Neural-network predictions for real and hypothetical materials:

[an ML model of a dielectric-dependent hybrid + spin-orbit coupling] strontium titanate–silver tantalate heterointerface, (001) orientation, at the in-plane lattice constant of Ba0.5Pb0.5Hf0.75Sn0.25O3 (remark: this method failed a lab check): valence band step from AgTaO3 to SrTiO3 = -0.1 eV
[an ML model of a dielectric-dependent hybrid + spin-orbit coupling] Ca0.5Pb0.5Zr0.75Hf0.25O3–silver niobate heterointerface, (001) orientation, at the in-plane lattice constant of GdScO3 (remark: this method failed a lab check): valence band step from AgNbO3 to Ca0.5Pb0.5Zr0.75Hf0.25O3 = 0.3 eV
[an ML model of a dielectric-dependent hybrid + spin-orbit coupling] Sr0.5Pb0.5TiO3–potassium niobate heterointerface, (001) orientation, at the in-plane lattice constant of AgNbO3 (remark: this method failed a lab check): valence band step from KNbO3 to Sr0.5Pb0.5TiO3 = 1.1 eV
[an ML model of a dielectric-dependent hybrid + spin-orbit coupling] β-Al1.5In0.5O3–β-Lu2O3 heterointerface, (−201) orientation, at the in-plane lattice constant of β-Al0.5In0.25Ga1.25O3 (remark: this method failed a lab check): valence band step from β-Lu2O3 to β-Al1.5In0.5O3 = -0.8 eV